Output of a DFT surrogate for possibly hypothetical materials (not first-principles results).

Ir3Ge7 (110) on a La2SiO5 (10-1) substrate by ML-r2SCAN+rVV10 (remark: this method failed a lab check) → interfacial work of separation 0.98 J m⁻²
Cr (100) on a BaZnF4 (010) substrate by ML-r2SCAN+rVV10 (remark: this method failed a lab check) → interfacial work of separation 0.68 J m⁻²
P63/mmc Ti2GaN(0001) on P63/mmc AuSn(10-10) by ML-r2SCAN+rVV10 (remark: this method failed a lab check) → interfacial work of separation 3.24 J m⁻²
Mo (110) on a ZrN (100) substrate by ML-r2SCAN+rVV10 (remark: this method failed a lab check) → interfacial work of separation 3.01 J m⁻²
Ca2GeO4 (100) on an Y3TaO7 (110) substrate by ML-r2SCAN+rVV10 (remark: this method failed a lab check) → interfacial work of separation 1.54 J m⁻²
I4/mmm OsAl2(001) on Fm-3m CoSi2(111), fit 2 by ML-r2SCAN+rVV10 (remark: this method failed a lab check) → interfacial work of separation 3.03 J m⁻²
BaF2 (110) on a MgAl2O4 (111) substrate, coincidence cell 2 by ML-r2SCAN+rVV10 (remark: this method failed a lab check) → interfacial work of separation 1.97 J m⁻²
Ni3C (10-14) on a CoPt (101) substrate by ML-r2SCAN+rVV10 (remark: this method failed a lab check) → interfacial work of separation 4.08 J m⁻²
Hf3Te2 (001) on a cubic ZnS (110) substrate by ML-r2SCAN+rVV10 (remark: this method failed a lab check) → interfacial work of separation 0.28 J m⁻²
R-3m PdCoO2(01-12) on I41/amd TiO2(112) by ML-r2SCAN+rVV10 (remark: this method failed a lab check) → interfacial work of separation 1.09 J m⁻²
La2Hf2O7 (110) on an orthorhombic SrZrO3 (001) substrate by ML-r2SCAN+rVV10 (remark: this method failed a lab check) → interfacial work of separation 1.14 J m⁻²
Ba3P2O8 (0001) on a Cu3VS4 (100) substrate by ML-r2SCAN+rVV10 (remark: this method failed a lab check) → interfacial work of separation 0.81 J m⁻²
hexagonal C (0001) on a Li2CN2 (101) substrate by ML-r2SCAN+rVV10 (remark: this method failed a lab check) → interfacial work of separation 0.28 J m⁻²
P-6m2 WN(0001) on R-3m B6As(10-11) by ML-r2SCAN+rVV10 (remark: this method failed a lab check) → interfacial work of separation 5.00 J m⁻²
Fm-3m CoSi2(110) on P63mc ZnO(11-20) by ML-r2SCAN+rVV10 (remark: this method failed a lab check) → interfacial work of separation 1.81 J m⁻²
P4/nmm BaHCl(001) on P63mc ZnO(11-20) by ML-r2SCAN+rVV10 (remark: this method failed a lab check) → interfacial work of separation 0.71 J m⁻²
TaSi2 (10-10) on a BaSnO3 (100) substrate by ML-r2SCAN+rVV10 (remark: this method failed a lab check) → interfacial work of separation 2.80 J m⁻²
AgI (100) on a Li3TaO4 (001) substrate by ML-r2SCAN+rVV10 (remark: this method failed a lab check) → interfacial work of separation 0.40 J m⁻²
I41/amd Mo2N(001) on F-43m AlAs(100) by ML-r2SCAN+rVV10 (remark: this method failed a lab check) → interfacial work of separation 2.30 J m⁻²
GaAs (110) on a BeS (100) substrate, coincidence cell 2 by ML-r2SCAN+rVV10 (remark: this method failed a lab check) → interfacial work of separation 0.49 J m⁻²
InP (110) on a BaHBr (001) substrate by ML-r2SCAN+rVV10 (remark: this method failed a lab check) → interfacial work of separation 0.29 J m⁻²
YP (100) on an AgInSe2 (101) substrate by ML-r2SCAN+rVV10 (remark: this method failed a lab check) → interfacial work of separation 0.68 J m⁻²
Hf2Ge (112) on a SO2 (111) [Fm-3m] substrate by ML-r2SCAN+rVV10 (remark: this method failed a lab check) → interfacial work of separation 3.97 J m⁻²
MgO2H2 (0001) on a Ti (0001) substrate by ML-r2SCAN+rVV10 (remark: this method failed a lab check) → interfacial work of separation 1.35 J m⁻²
CoPt (101) on a BeS (110) substrate by ML-r2SCAN+rVV10 (remark: this method failed a lab check) → interfacial work of separation 1.26 J m⁻²
P4/mmm TiAl(110) on Pnma MoO3(100) by ML-r2SCAN+rVV10 (remark: this method failed a lab check) → interfacial work of separation 3.23 J m⁻²
Pm-3m LaB6(111) on P42/n Nb3Si(110) by ML-r2SCAN+rVV10 (remark: this method failed a lab check) → interfacial work of separation 3.03 J m⁻²
NaF (100) on a CaMg2As2 (0001) substrate by ML-r2SCAN+rVV10 (remark: this method failed a lab check) → interfacial work of separation 0.51 J m⁻²
P63/mcm Ti5Si3(10-10) on Fm-3m Pt(111), fit 3 by ML-r2SCAN+rVV10 (remark: this method failed a lab check) → interfacial work of separation 5.95 J m⁻²
Al4CO4 (110) on a Cu (111) substrate by ML-r2SCAN+rVV10 (remark: this method failed a lab check) → interfacial work of separation 1.21 J m⁻²
NbIr3 (110) on a Bi4Te3 (10-14) substrate by ML-r2SCAN+rVV10 (remark: this method failed a lab check) → interfacial work of separation 3.05 J m⁻²
monoclinic MoO2 (10-1) on an AgGaSe2 (110) substrate by ML-r2SCAN+rVV10 (remark: this method failed a lab check) → interfacial work of separation 0.61 J m⁻²